# Learned estimates of DFT results for real and hypothetical materials

ML-r²SCAN run on alpha-Cr, dilute Au solute finished: heat of solution with respect to the pure elemental solute = 1.0 eV
ML-r²SCAN run on amorphous SiO2/HfO2 stack with a layer of gadolinium oxide at a cation areal density of 3.6×10¹⁴ cm⁻² (remark: a learned potential made the glass; this method failed a lab check; the HfO2 is largely crystalline) finished: threshold voltage shift ΔV_th = -0.45 V
ML-r2SCAN with HSE06's shift run on amorphous Ge62Ni32Ba4Na2 oxide (remark: a learned potential made the glass; this method failed a lab check) finished: predicted optical band gap E_g from the Tauc plot = 4.1 eV
ML-r²SCAN run on V2WO8 (Cmcm), V and W on each other's sites, charge: 0 finished: formation energy of a close antisite pair = 0.3 eV
ML-r²SCAN run on Ba2Zn2In (R-3m) finished: ħω_p = 3.1 eV
ML-r2SCAN+rVV10 with HSE06 band edges run on P-42m AgIn5Se8(001) contacted by P6_3/mmc Re(10-11) (remark: this method failed a lab check) finished: Schottky barrier height for electrons = 0.7 eV
ML-r2SCAN+rVV10 run on Pnma SrSnO3(101) on I4/mmm Ba2SnO4(001) (remark: this method failed a lab check) finished: interface separation energy = 2.6 J/m^2
ML-r2SCAN+rVV10 run on a-Si16Te84 (remark: a learned potential made the glass) finished: Young's modulus E = 17 GPa
ML-r2SCAN with HSE06 band edges run on Ca3HfZr2N6 (C2/m), Ta on Zr's site, in the growth that favours it most (remark: further charges may be stable) finished: formation energy ΔE_f with the Fermi level at the center of the bandgap = -0.7 eV
ML-r2SCAN+rVV10 run on KBi2 (Fd-3m), (311) surface finished: γ_surf = 0.4 J/m^2
ML-r2SCAN+rVV10 run on Pt2SnAs2Te (Pca2_1) finished: shear modulus G = 68 GPa
ML-r2SCAN with HSE06 band edges run on AlSb(110) with an IrSn overlayer (remark: this method failed a lab check) finished: Schottky barrier height for electrons = 1.0 eV
ML-RPBE run on CaFeN2(101) surface (I-42d) finished: oxygen adsorption energy calculated with the RPBE functional = -0.2 eV
ML-r²SCAN run on CdTiO3 (R-3), (11-20) surface finished: γ_surf = 1.0 J/m^2
ML-r2SCAN+rVV10 with HSE06 band edges run on Pna2_1 MgGeN2(010) covered by Fm-3m BaS(100) finished: valence band step from MgGeN2 to BaS = 0.3 eV
ML-r2SCAN+rVV10 run on amorphous Zr28N41H31 at 2.262 g/cm³ (remark: a learned potential made the glass) finished: formation energy relative to the pure elements = -1.3 eV per atom
ML-r²SCAN run on Rb2Sb4S7 (P2_1/c) finished: hole effective mass = 2.1 m_e
ML-r²SCAN run on LiAg3TiSe4 (P-43m) finished: hole effective mass = 0.8 m_e
ML-HSE06 with spin–orbit coupling run on GaSb/InSb on InP(001) (remark: this method failed a lab check) finished: conduction band step from GaSb to InSb = -0.5 eV
ML-r2SCAN+rVV10 with HSE06 band edges run on BiOBr monolayer in contact with ZrTe2 (remark: this method failed a lab check) finished: Schottky barrier height for electrons = 0.1 eV
an ML model of a dielectric-dependent hybrid with spin–orbit coupling run on CaHfO3/CaSnO3, (001) orientation, at the in-plane lattice constant of SrTiO3 (remark: this method failed a lab check) finished: conduction band step from CaHfO3 to CaSnO3 = -2.0 eV
ML-r²SCAN run on AsRuS (P2_13) finished: formation energy per atom = -0.5 eV per atom
ML-r2SCAN+rVV10 run on P4/mmm FePt(001) on Fd-3m Co3O4(100) (remark: this method failed a lab check) finished: interface separation energy = 4.0 J/m^2
ML-HSE06 with spin–orbit coupling run on AlSb/In0.1875Al0.8125As on GaAs(001) (remark: this method failed a lab check) finished: valence band step from In0.1875Al0.8125As to AlSb = 1.1 eV
ML-r²SCAN run on Sr3Ag2S4 (R-3m) finished: ε_∞ (r2SCAN) = 5.3
ML-r2SCAN+rVV10 run on Sc3AsTe3 (P6_3/m) finished: predicted electronic band gap = 0.0 eV
ML-HSE run on Hf9Ti6Al2V (I4_1/a) finished: predicted electronic band gap = 0.0 eV
ML-r2SCAN+rVV10 run on IrHgIn2 (P4_2/mnm) finished: predicted electronic band gap = 0.0 eV
ML-r2SCAN+U run on MgFe2F10 (Pc) finished: hole effective mass = 16 m_e
ML-r²SCAN run on Si(110) with a PtSn overlayer, with Al segregated at the interface finished: specific interface energy γ_i = 0.3 J/m^2
ML-r²SCAN run on Ca3Fe11 (Immm) finished: ħω_p = 3.2 eV
ML-HSE run on RbNa2BN2 (I4/mmm), (101) surface, from the bulk band edges finished: VBM depth below vacuum = 2.3 eV